Learned estimates of DFT results:

tetragonal Ca4NTe2 (I4/mmm, #139) by ML-r2SCAN+rVV10 -> K_0 49.4 GPa
YGa (P63/mmc), (10-12) surface by ML-r2SCAN -> work function φ 3.32 eV
L12 ScRh3(100) deposited on cubic KCl(100), coincidence cell 2 by ML-r2SCAN+rVV10 (remark: this method failed a lab check) -> separation work 0.59 J/m2
a-Si–Al–K–O (19.6 at.% Si, 10.8 at.% Al, 9.6 at.% K and 60.1 at.% O) by ML-r2SCAN+rVV10 (remark: a learned potential made the glass) -> density ρ 2.29 g/cc
a-GeTeSeS (atomic ratio Ge:Te:Se:S = 13:14:57:16) by ML-r2SCAN+D3 (remark: a learned potential made the glass) -> energy of formation -0.04 eV/atom
AgSn2(PO4)3 (R-3c) by ML-r2SCAN -> hole effective mass m_h* 7.2 m₀
a-Al–Lu–Si–O (24.9 at.% Al, 8.2 at.% Lu, 5.8 at.% Si and 61.2 at.% O) by ML-r2SCAN with HSE06's shift (remark: a learned potential made the glass; this method failed a lab check) -> predicted band gap energy by the Tauc method 5.83 eV
monoclinic Si2PCl5 (P2_1/c, #14) by ML-r2SCAN+rVV10 -> hole effective mass m_h* 6.9 m₀
tetragonal Zn3P2(101) deposited on CrVO4-type InVO4(010) by ML-r2SCAN+rVV10 (remark: this method failed a lab check) -> separation work 1.12 J/m2
trigonal SiO2(10-10) covered by rhombohedral CdCN2(11-20) by ML-r2SCAN+rVV10 with HSE06 band edges -> valence-band offset (film minus the substrate) 2.35 eV
Mg5PdGa4 (P4/mmm), (212) surface by ML-r2SCAN -> γ_surf 0.79 J/m2
Hg0.375Zn0.5Cd0.125Te/CdTe on CdTe(001) by ML-HSE06 + SOC (remark: this method failed a lab check) -> valence-band offset (first layer minus the second layer) 0.29 eV
1L SnO on a TiC(100) electrode by ML-r2SCAN+rVV10 with HSE06 band edges (remark: this method failed a lab check) -> E_c − E_F at the interface 1.59 eV
Be2CdZnS4 (I-42m), B on Cd's site by ML-DD-RSH-CAM (remark: further charges may be stable) -> acceptor ionization energy (0/-) 3.67 eV
orthorhombic Hf3Si2S (Pmmn, #59), (010)-oriented surface by ML-r2SCAN -> work function φ 3.60 eV
Y3ScSn8Ir6Pt2 (Fm-3m) by ML-r2SCAN -> predicted bandgap energy 0.00 eV
orthorhombic Cs8Mg4N2O3 (Pbam, #55), (010)-oriented surface by ML-r2SCAN -> work function φ 1.92 eV
1L MoSe2 on a VS2 electrode by ML-r2SCAN+rVV10 with HSE06 band edges (remark: this method failed a lab check) -> E_c − E_F at the interface 1.51 eV
monoclinic Ba6BiSb2At3 (Cc, #9) by ML-r2SCAN -> electronic part of the relative permittivity (ε_el) 6.70
hexagonal YZr11 (P6/mmm, #191) by ML-r2SCAN -> free-carrier plasma frequency 2.65 eV
interface between Au(001) and B2O3(01−11) by ML-r2SCAN+rVV10 (remark: this method failed a lab check) -> ideal work of separation (W_sep) 0.34 J/m2
ErS on a ZnO(10-10) substrate by ML-r2SCAN with HSE06 band edges (remark: this method failed a lab check; 4f levels left out) -> E_c − E_F at the interface -0.17 eV
ScPd2Ga on a 6H-SiC(000-1) substrate by ML-r2SCAN -> interfacial energy 1.43 J/m2
monoclinic Tl2GeS4 (P2_1/c, #14) by ML-r2SCAN+rVV10 -> ΔE_f -0.44 eV/atom